Machine-learning estimates, not calculations

At the ML-estimated r²SCAN+rVV10 level, P21/c MoO2(10-1) on Pm-3m YPt3(111) shows a work of separation of 1.87 J/m². According to ML-estimated r²SCAN+rVV10, Ti3SiC2 (0001) [P63/mmc] on top of OsAl2 (101) [I4/mmm] (remark: this method failed a lab check: work of separation) has a work of separation of 3.83 J/m². According to ML-estimated r²SCAN+rVV10, GaBO3 (10-11) [R-3c] on top of RbCl (110) [Fm-3m] has a work of separation of 0.45 J/m². According to ML-estimated r²SCAN+rVV10, Ru4Si3 (001) [Pnma] on top of Ca3SiO (100) [Pnma] (remark: this method failed a lab check: work of separation) has a work of separation of 2.07 J/m².